At the ML-r2SCAN+rVV10 level, monoclinic La₃MnGaSe₇ in P2₁, no. 4 shows a mean electron effective mass of 2.55 m_e.
According to ML-r²SCAN, orthorhombic Na₅IrO₄Br in Cmcm, no. 63 has a mean electron effective mass of 17.4 m_e.
At the ML-r2SCAN+U level, orthorhombic U₂Ta₆O₁₉ in Cmcm, no. 63 shows a mean electron effective mass of 3.4 m_e.
At the ML-r²SCAN level, trigonal Cs₃RbCr₂O₈ in P-3m1, no. 164 shows a mean electron effective mass of 7.2 m_e.